Estimates, from a fitted model

# ML-estimated volume per atom [Å³]; ML-estimated total thermal conductivity [W/(cm K)]
Mg2Tb3Nb0.75Sb2.25O14 is 12.15, 0.019
Yb4Ge2S3O7 is 14.38, 0.033
Cu2Br2O is 20.0, 0.019
GaSBr7 is 33.4, 0.008
K2Zn2.85Ca0.15Se4O12 is 16.14, 0.013
CoNiPO5 (Pnma) is 10.48, 0.044
Ca6Ni5As15 is 19.63, 0.09
LiNbPtO5 (P2_1/c, #14) is 11.26, 0.034
Cs2Ga6Ge3S14 is 24.9, 0.011
RbGdSe2O6 is 17.12, 0.014
GdBe2In is 17.30, 0.20
Ag2NiCdO4 is 12.81, 0.022
Cs2EuWPO8 is 17.77, 0.020
ErPt2Ge2 (P4/nmm, #129) is 17.93, 0.14
Cs3Si4Bi3O14 is 17.58, 0.012
MoWC is 12.23, 0.22